We used a machine-learned model to estimate what the named method would give for every value below; these are not calculations or measurements. Some random noise has been added.

Result for the B_i defect located at the Ge (111)/GdSi₂ boundary (remark: an idealized interface), ML-DFT-r2SCAN level, segregation energy (negative when the best interface site is more stable than a site inside the semiconductor): about -3.2 eV.
For interstitial zinc at the interface of Ge (110) with an overlayer of TaGe₂ (remark: an idealized interface), the interfacial segregation energy at the ML-DFT-r2SCAN level of theory is -2.4 eV.
The entry for NiAl (110) on B-terminated YB₂ (0001) with 1.4e15 oxygen atoms per square centimetre where the two meet (remark: not checked against measurements) records the ML-DFT-r2SCAN interfacial work of separation (both surfaces relaxed, impurity retained by the one that binds it more strongly) as 0.5 J/m2.
The ML-DFT-HSE06 value of the Eb (> 0 is attractive) for neutral defects for a defect pair of vanadium at an interstitial site and Br on a lattice site in α-Ge is about 2.5 eV.
Using ML-DFT-HSE06, we find that the pairing energy (neutral defects, positive = bound) for a complex of an Al atom occupying a B lattice site and interstitial Cu in cubic BAs is 0.89 eV.
For the VRh₃/Si (111) interface with titanium at an interstitial site (remark: an idealized interface), the ML-DFT-r2SCAN solute segregation energy (energy with the dopant at its preferred interface site less that with it in the semiconductor) is about -2.90 eV.
This section concerns Ga₀.₉Al₀.₁O₁.₅ on Si (100) with a single hafnium interstitial at the interface (remark: an idealized interface; a learned potential made the glass), whose dopant segregation energy (best interface site relative to the semiconductor interior, negative if the interface is preferred) in ML-DFT-r2SCAN is -2.9 eV.
This section concerns the B_i defect at the YGa₂ (relaxed from COD 1523117)/Si (100) interface (remark: an idealized interface), whose segregation energy (minimum dopant energy over interface sites minus its energy within the semiconductor) in ML-DFT-r2SCAN is about -3.72 eV.
Based on ML-DFT-r2SCAN, the segregation energy per atom (most stable interface position minus a position inside the semiconductor) for interstitial chromium at the interface of Si (100) with an overlayer of TaMoN (remark: an idealized interface) is estimated at about -2.4 eV.
